Surrogate-model predictions

Q: What does ML-estimated HSE give for the complex formed by In replacing C and S replacing Si (In_C–S_Si) in 4H-SiC?
A: The complex binding energy for neutral defects (positive means attraction) is 2.67 eV.